Within ML-PBEsol, Fe7Ir in P4/mmm is found to have a room-temperature resistivity of 14.4 μΩ-cm.
RbLiMg3O4 in Cm (carriers: holes) was studied in ML-HSE06 with spin-orbit coupling where it matters, averaged at 300 K, over all directions, where its avg. m_h* at the HSE06 level equals 3.7 m_0.
Within ML-r2SCAN, NbRhGa in P63/mmc is found to have a modulus of rigidity of 73 GPa.
copper/germanium (111) was studied in ML-r2SCAN, where its interfacial energy equals 0.91 J/m^2.
YPd4Zn3 in Pmmm was studied in ML-r2SCAN, where its E_f equals -0.66 eV/atom.
Si-Ga-O glass (cation ratio Si:Ga = 64:36) was studied in ML-r2SCAN+rVV10 (remark: a learned potential made the glass), where its modulus of elasticity equals 64 GPa.
Within ML-r2SCAN+rVV10 with HSE06 band edges, the copper germanium telluride (010)/lithium nitride (10-10) interface (remark: this method failed a lab check) is found to have an electron Schottky barrier of 1.19 eV.
A substitutional C impurity at the P site (C_P) in ordered In0.5Al0.5P in P-4m2 was studied in an ML model of the study of a defect (r2SCAN, against HSE06's band edges) (remark: further charges may be stable), where its mid-gap defect formation energy in the most favourable chemical-potential limit equals 1.75 eV.
the cubic copper(I) iodide (111)A/thulium oxysulfide (0001) heterojunction was studied in ML-r2SCAN+rVV10 with HSE06 band edges (remark: 4f levels left out), where its valence band offset (CuI relative to Tm2O2S) equals 1.46 eV.
AgS2I in bilayer form was studied in ML-r2SCAN+rVV10 (remark: this method failed a lab check), where its work of adhesion equals 0.273 J/m^2.
Within ML-r2SCAN, the (11-20) surface of Co2NiIr3 in P-62m is found to have a γ_surf of 2.47 J/m^2.
NbTe2I2 in bilayer form was studied in ML-r2SCAN+rVV10 (remark: this method failed a lab check), where its work of adhesion equals 0.238 J/m^2.
A neutral S vacancy (V_S) in InPS4 in I-4 (μ_S at the S-rich limit) was studied in ML-r2SCAN, where its E_f equals 1.54 eV.
Within ML-r2SCAN, NaYbW2O8 in P-3 is found to have a hole effective mass of 10.7 m_0.
Within ML-r2SCAN+rVV10, the vanadium disulfide/ML platinum diselenide junction is found to have a W_ad (unrelaxed) of 0.31 J/m^2.
Within ML-r2SCAN+U, Mn3Cr3V2O16 in P1 is found to have an effective mass of electrons of 8.6 m_0.
amorphous SiO2/HfO2 with an oxide layer of 75% V and 25% La was studied in ML-r2SCAN (remark: a learned potential made the glass; this method failed a lab check; the HfO2 is largely crystalline), where its V_t shift equals -0.323 V.
Within ML-r2SCAN+rVV10, the zirconium silicon selenide/ML WSi2N4 junction is found to have a W_ad (unrelaxed) of 0.31 J/m^2.
The (001) surface of Na2Cr2USe6 in C2/m (from the bulk band edges) was studied in ML-HSE06, where its ionization potential equals 3.29 eV.
Within ML-r2SCAN+U+rVV10, InSnVBr6 in P312 is found to have an effective mass of electrons of 3.6 m_0.
Within ML-HSE06 + SOC, the Al0.6875In0.3125N/aluminum nitride interface on a (10−10) Al0.4375Ga0.5625N substrate (remark: this method failed a lab check) is found to have a conduction band offset (AlN relative to In0.3125Al0.6875N) of 1.47 eV.
CdBeInOF5 in Pna21 was studied in ML-r2SCAN+rVV10, where its E_f equals -2.76 eV/atom.
Within ML-r2SCAN, Ti8ON4 in P-4m2 is found to have a room-temperature resistivity of 84 μΩ-cm.
Within ML-r2SCAN+rVV10 with HSE06 band edges, a substitutional N impurity at the S site (N_S) in Ba2BiInS5 in Cmc21 (growth conditions most conducive to defect formation) (remark: further charges may be stable) is found to have an energy of defect formation with the Fermi level at the gap centre of 3.05 eV.
Within an ML model of the study of adsorption in HSE06 (starting from r2SCAN+rVV10's structures), the (100) surface of ordered Ga0.2In0.8Sb in Imm2 is found to have an energy of sulfur adsorption with the Heyd–Scuseria–Ernzerhof (HSE06) functional of 0.07 eV.
Mg-Al-Si-O glass (cation ratio Mg:Al:Si = 72:19:9) was studied in ML-r2SCAN (remark: a learned potential made the glass), where its predicted electronic band gap taking tail states into account equals 3.62 eV.
Within ML-r2SCAN+rVV10 with HSE06 band edges, a substitutional C impurity at the Ge site (C_Ge) in GeSe2 in Fdd2 (growth conditions most conducive to defect formation) (remark: further charges may be stable) is found to have an energy of defect formation with the Fermi level at the gap centre of 1.99 eV.
An O vacancy (V_O) in LaAlO3 in Pnma was studied in ML-r2SCAN with HSE06 band edges (remark: further charges may be stable), where its transition level ε(0/+) measured from the VBM equals 3.99 eV.
Sr2CdZrS5 in Cmc21 was studied in ML-HSE06, where its high-frequency dielectric constant ε_∞ equals 5.82.
Within ML-HSE06 + SOC, the Al0.875In0.125As/In0.125Ga0.875As0.25P0.75 interface on a (001) In0.5Ga0.5As substrate (remark: this method failed a lab check) is found to have a valence band offset (In0.125Al0.875As relative to In0.125Ga0.875As0.25P0.75) of -0.34 eV.
Within ML-r2SCAN, Bi2MnScO6 in P-1 (remark: without LO-TO splitting) is found to have a highest phonon wavenumber at q = 0 (without LO–TO splitting) of 660 1/cm.
The (100) surface of RbCuMnSe2 in I-4m2 was studied in ML-r2SCAN, where its ionization potential equals 3.98 eV.